These calculated values have been blurred a little, so none is exact

The complex formed by zirconium substituting for hafnium and scandium substituting for hafnium (ZrHf–ScHf) in polar orthorhombic hafnia [Pca2_1] was studied in approximate HSE (remark: the host may rearrange around Sc_Hf(+1)), where its E_bind for Fermi level at the host's own trapped hole's level (positive = bound) equals 0.08 eV.